A fitted model's guesses for materials that may not exist (not calculations):

ML-r2SCAN+rVV10 run on TiY8N6 (R-3, #148) finished: estimated Eg = 0.00 eV
ML-DFT (r2SCAN) run on CuSc6As2 (P-62m, #189) finished: estimated Eg = 0.00 eV
ML-DFT (r2SCAN) run on Mn(dca)2 (P1, #1) finished: estimated Eg = 1.99 eV
ML-DFT (r2SCAN) run on tritantalum pentanitride (Pnnm, #58) finished: estimated Eg = 1.38 eV
ML-DFT (r2SCAN) run on RbLiTiF6 (P312) finished: estimated Eg = 5.61 eV
ML-DFT (r2SCAN) run on TiVCP (Pbcn) finished: estimated Eg = 0.00 eV
ML-DFT (r2SCAN) run on PbHgTi2Ta6 (I4_1/acd, #142) finished: estimated Eg = 0.00 eV
ML-r2SCAN+rVV10 run on PaTiCsTe3 (I4mm, #107) finished: estimated Eg = 0.00 eV